Properties predicted by machine learning for known or invented materials (not simulated directly)

- amorphous Fe59B36Zr5: ML-r2SCAN meta-GGA (remark: a learned potential made the glass; the modulus is about 15% above a fully relaxed glass's) Young's modulus 208 GPa
- a-Co67Hf20Ta13: ML-r2SCAN meta-GGA (remark: a learned potential made the glass; the modulus is about 15% above a fully relaxed glass's) Young's modulus 144 GPa
- melt-quenched amorphous Cu43Te31Se26: ML-r2SCAN+rVV10 (remark: a learned potential made the glass) Young's modulus 31 GPa
- melt-quenched amorphous Si0.55Al0.45O1.183N0.394: ML-r2SCAN+rVV10 (remark: a learned potential made the glass) Young's modulus 139 GPa
- melt-quenched amorphous 60Al2O3-32TiO2-8SrO (mol%): ML-r2SCAN+rVV10 (remark: a learned potential made the glass) Young's modulus 143 GPa
- melt-quenched amorphous 36.4Ta2O5-48.5TiO2-15.2La2O3 (mol%): ML-r2SCAN+rVV10 (remark: a learned potential made the glass) Young's modulus 95 GPa
- melt-quenched amorphous Sr12Sn10Si3Te75: ML-r2SCAN+rVV10 (remark: a learned potential made the glass) Young's modulus 22 GPa
- melt-quenched amorphous Si54Te31Se15: ML-r2SCAN+rVV10 (remark: a learned potential made the glass) Young's modulus 33 GPa
- melt-quenched amorphous 50.3ZrO2-22.7Al2O3-27SiO2 (mol%): ML-r2SCAN+rVV10 (remark: a learned potential made the glass) Young's modulus 121 GPa
- amorphous Sb28As14Se58: ML-r2SCAN+rVV10 (remark: a learned potential made the glass) Young's modulus 18 GPa
- a-Co73Zr13P14: ML-r2SCAN meta-GGA (remark: a learned potential made the glass; the modulus is about 15% above a fully relaxed glass's) Young's modulus 153 GPa
- melt-quenched amorphous B8C85H7 (3.199 g/cm3): ML-r2SCAN+rVV10 (remark: a learned potential made the glass) Young's modulus 715 GPa